Estimated by a model fitted to DFT

Task: estimate the ML-estimated r2SCAN+rVV10 result for Tl(0001) on LiCl(110) (rock salt structure) (remark: this method failed a lab check: a work of adhesion's change between two substrates).
Answer: work of separation 0.31 J/m²